Surrogate-model predictions

surrogate r2SCAN+rVV10 predicts that LiZn(111) (Fd3̄m) on top of Yb(111) (Fm3̄m) has an ideal work of separation (W_sep) of 1.29 J m-2. surrogate r2SCAN+rVV10 predicts that RbTbSe₂(101̄4) (R3̄m) on top of TbNiSb(110) (F4̄3m) has an ideal work of separation (W_sep) of 0.89 J m-2. surrogate r2SCAN+rVV10 gives CaAg(001) (Cmcm) on top of LaSe(100) (Fm3̄m) an ideal work of separation (W_sep) of 0.95 J m-2. surrogate r2SCAN+rVV10 predicts that I4/mmm WSi2(110) on Pm-3m LuMg(100) has an ideal work of separation (W_sep) of 3.3 J m-2.